Machine-learned estimates follow: all values approximate what the named method would give, and none is a calculation or measurement. Some random noise has been added.

For reference, the surrogate HSE06 binding energy (neutral pair relative to its separate neutral parts, positive if bound) for the first-neighbour pair formed by Ca on the Ge sublattice and substitutional Bi in germanium is 2.2 eV.
The defect-pair binding energy obtained with surrogate HSE06 for the nearest-neighbour configuration of a substitutional Ge atom and the Mg-on-Si substitution in silicon (remark: all defects neutral) is about 0.6 eV.
Result for the S4V cluster in silicon, surrogate HSE06 level, vacancy-dopant cluster binding energy (amount by which the neutral cluster lies below all its isolated neutral parts): 11.19 eV.
With exchange and correlation described by surrogate HSE06, the pair stabilization energy (energy saved by combining two neutral defects into a neutral complex) for a defect pair in SiGe, ordered as zinc blende (the real alloy is random) with Pt on the Ge sublattice next to interstitial H is about 1.84 eV.
With surrogate HSE06, the sequential binding energy (energy with which the preformed neutral cluster holds one further neutral interstitial) for the Ta interstitial trapped by the InV complex in silicon is about 2.43 eV.
Note on the complex formed when an extra Cl atom between lattice sites joins a cluster of four Mg substituted next to a vacancy in germanium: interstitial detachment energy (cost of moving the added interstitial far from the cluster, all species neutral) with surrogate HSE06 is 5.6 eV.
Surrogate HSE06 puts the interstitial trapping energy for interstitial N trapped by a vacancy whose nearest neighbours include two Sn in silicon (remark: all defects neutral) at 3.5 eV.
The short answer is that the surrogate HSE06 incremental binding energy (separate cluster and interstitial minus the combined complex, all neutral) for the vacancy-dopant cluster Ga3V in Ge with an interstitial Ag atom attached is about 3.5 eV.
Evaluating the trapping energy (energy released when the neutral cluster binds one more neutral interstitial) for one F atom in an interstitial position trapped by a vacancy with four Sb on neighbouring lattice sites in silicon with surrogate HSE06 gives 0.3 eV.
Note on one B atom in an interstitial position bound to a vacant site bordered by three Sn in substitutional positions in Si: interstitial detachment energy (cost of moving the added interstitial far from the cluster, all species neutral) with surrogate HSE06 is 4.91 eV.
The entry for a complex of one vacancy and three Be on adjoining lattice sites in silicon after capturing an extra Ru atom between lattice sites (remark: all defects neutral) records the surrogate HSE06 binding energy of the added interstitial as about 2.5 eV.
This section concerns the complex formed when the Pd_i defect joins a vacancy with four Mg on neighbouring lattice sites in Ge (remark: all defects neutral), whose interstitial trapping energy in surrogate HSE06 is 2.3 eV.
For a system consisting of one N atom in an interstitial position and Au at a site normally held by Ge in adjacent positions in the SiGe, ordered as zinc blende (the real alloy is random) lattice, the surrogate HSE06 binding energy (separated minus paired, all defects neutral) is 0.9 eV.
For an extra N atom between lattice sites held at a vacancy with three Sn on neighbouring lattice sites in Si (Fd-3m), surrogate HSE06 gives the trap binding energy (last interstitial only, all species neutral, positive if trapped) as about 3.23 eV.
